Machine-learning estimates for materials that may not exist.

| Compound | Space group | Case | Functional | WF [eV] |
|---|---|---|---|---|
| HfZr₂Si₃ | I4₁/amd | (112)-oriented surface | ML-r²SCAN+rVV10 | 4.2 |
| Au₄Pd₂CuGa | Amm2 | (111)-oriented surface | ML-r2SCAN | 4.9 |
| La₃Co₈Ga₃ | Immm | (130)-oriented surface | ML-r²SCAN+rVV10 | 3.4 |
| AcNi₂Sc | Fm3̄m | (311)-oriented surface | ML-PBEsol | 2.7 |
| Ta₄CS₄ | I4/mcm | (102)-oriented surface | ML-r2SCAN | 5.1 |
| Ba₅Si₂Bi | I4/mcm | (101)-oriented surface | ML-r2SCAN | 2.1 |
| CuCo₆Al₃ | P2₁/m | (001)-oriented surface | ML-r2SCAN | 4.6 |
| Hf₆GaSn₂ | P2 | (110)-oriented surface | ML-r2SCAN | 4.0 |
| Ba₂Au₃AlSn₄ | P4̄m2 | (110)-oriented surface | ML-r2SCAN | 3.6 |
| Y₂Sc₃Sb₂ | C2/m | (201)-oriented surface | ML-r²SCAN+rVV10 | 3.3 |
| PuTa₂Ru₃ | P3̄m1 | (011̄2)-oriented surface | ML-r2SCAN | 4.0 |
| Ba₆In₂Ga | P4₂/mnm | (101)-oriented surface | ML-r2SCAN | 2.4 |
| Ti₃Ga₂C | P4₁32 | (110)-oriented surface | ML-r2SCAN | 4.2 |
| Ba₆Sr₂LaGe₆ | P1̄ | (011)-oriented surface | ML-PBEsol | 2.3 |
| Ir₅Pd₄Ge | P4/m | (211)-oriented surface | ML-r2SCAN | 5.2 |
| Zr₂Cu₆Si₁₀Mo₅ | I4/mmm | (110)-oriented surface | ML-r2SCAN | 4.5 |